Machine-learning estimates, not calculations

- GaSb in F-43m, interstitial Au carrying total charge -1, zinc-blende: ML-estimated HSE06 energy barrier for diffusion (excluding formation) 0.68 eV
- α-Al2O3, La_Al-Li_Al pair: ML-HSE06 (remark: shallow levels aren't counted) E_C − ε(0/-1) 6.4 eV
- wurtzite GaN, Te_N-Ga_i pair: ML-HSE06 (remark: shallow levels aren't counted) ε(+2/+1) referenced to the valence band edge 3.03 eV
- HfZrO4 in Pc, complex of Li on the Zr site and an extra, interstitial Co atom, an ordered alloy: ML-estimated HSE06 (remark: shallow levels aren't counted) position of the +1/0 level above the VBM 1.86 eV
- rutile GeO2, K interstitial beside N in place of one O atom: estimated HSE06 (remark: shallow levels aren't counted) thermodynamic charge transition level (+6/+4) from the valence band 0.08 eV
- SiGe, ordered as zinc blende (the real alloy is random), complex of N at a Si site and a Be_i interstitial: estimated HSE06 (remark: shallow levels aren't counted) thermodynamic charge transition level (+1/0) from the valence band 0.68 eV
- β-Ga2O3 in C2/m, V_Ga defect directly beside interstitial Li: surrogate HSE06 (remark: shallow levels aren't counted) location of ε(0/-1) above the valence band edge 1.33 eV
- beta-Si3N4, C occupying one N site next to the Br_N substitutional defect: estimated HSE06 charge-neutral pair binding energy 1.97 eV
- bulk 2H-WSe2, interstitial F atoms, q = +1: estimated HSE06 migration barrier 1.63 eV
- HfO2 in Pca21, Mg migration by the interstitial mechanism, polar orthorhombic, charge 0: surrogate HSE06 rate-limiting migration barrier 1.81 eV
- monoclinic ZrO2, pair made of interstitial N and interstitial vanadium: estimated HSE06 hybrid DFT (remark: shallow levels aren't counted) E(0/-1) - E_VBM 3.86 eV
- Si, diffusing Sb interstitials in charge state -1, diamond-cubic: ML-predicted HSE06 migration barrier 0.98 eV
- diamond-cubic Ge in Fd-3m, nearest-neighbor pair of a Na atom at an interstitial site and Zn substituting for Ge: ML-predicted HSE06 complex binding energy with E_F at mid-gap 0.71 eV
- SiC in F-43m, O on interstitial sites carrying total charge +2, 3C: ML-predicted HSE06 migration barrier 3.7 eV
- α-quartz SiO2, Zr at a site normally held by Si and Ba substituting for Si on neighbouring sites: ML-HSE06 (remark: shallow levels aren't counted) +2/+1 charge-state transition energy above the VBM 0.52 eV
- bulk hexagonal BN, Ga on N's site next to Ti on B's site: estimated HSE06 complex binding energy, Ga_N(-1) + Ti_B(0) → Ga_N–Ti_B(-1) 2.73 eV